Machine-learning estimates, not calculations

At the surrogate r²SCAN level, migration of the S$_{Te}$–V$_{Te}$ pair in ZnTe (neutral) shows a migration barrier of 1.92 eV.
According to surrogate r²SCAN, hafnium hopping between interstitial positions in bixbyite Sc$_{2}$O$_{3}$ in Ia$\bar{3}$ (+2 charge state) has a migration barrier of 2.35 eV.
According to surrogate r²SCAN, yttrium hopping between interstitial positions in β-Ga$_{2}$O$_{3}$ in C2/m (+3 charge state) has a migration barrier of 1.11 eV.
At the ML-estimated r²SCAN level, B migration by the interstitial mechanism in GeO2 in P3121 (α-quartz, charge 0) shows a migration barrier of 1.99 eV.
At the ML-r²SCAN level, gold hopping between interstitial positions in Ge (-1 charge state) shows a migration barrier of 0.58 eV.
At the ML-estimated HSE06 level, tantalum hopping between interstitial positions in bulk 2H-WSe$_{2}$ in P6$_{3}$/mmc (+1 charge state) shows a migration barrier of 1.53 eV.
At the ML-predicted r²SCAN level, migration of the As$_{C}$–V$_{C}$ pair in 3C-SiC in F$\bar{4}$3m (-1 charge state) shows a migration barrier of 4.54 eV.
At the surrogate r²SCAN level, In migration by the interstitial mechanism in LiTaO3 in R3c (rhombohedral, charge +1) shows a migration barrier of 1.18 eV.
According to ML-predicted r²SCAN, antimony hopping between interstitial positions in zircon-type HfSiO$_{4}$ in I4$_{1}$/amd (neutral) has a migration barrier of 0.45 eV.
At the ML-r²SCAN level, As migration by the vacancy mechanism in YF3 in Pnma (orthorhombic, on F's site, paired with a vacancy of F, charge -1) shows a migration barrier of 1.54 eV.
At the ML-estimated r²SCAN level, migration of the Mn$_{In}$–V$_{In}$ pair in bixbyite In$_{2}$O$_{3}$ in Ia$\bar{3}$ (+1 charge state) shows a migration barrier of 2.69 eV.
According to surrogate r²SCAN, selenium hopping between interstitial positions in garnet Y$_{3}$Al$_{5}$O$_{12}$ in Ia$\bar{3}$d (-2 charge state) has a migration barrier of 1.12 eV.
At the surrogate r²SCAN level, nitrogen hopping between interstitial positions in monoclinic HfO$_{2}$ in P2$_{1}$/c (-3 charge state) shows a migration barrier of 2.29 eV.
At the estimated r²SCAN level, migration of the Zn$_{Si}$–V$_{Si}$ pair in Si (-1 charge state) shows a migration barrier of 1.28 eV.
According to estimated r²SCAN, tungsten hopping between interstitial positions in InP (neutral) has a migration barrier of 1.11 eV.
According to ML-predicted r²SCAN, Ga migration by the interstitial mechanism in ZnSe in F-43m (zinc-blende, charge +3) has a migration barrier of 1.29 eV.